# Neural-network predictions (not simulated directly)

We ran ML-r2SCAN on the (001) surface of BaRu2P2 (I4/mmm) and found that its E_vac − EF is 1.44 eV.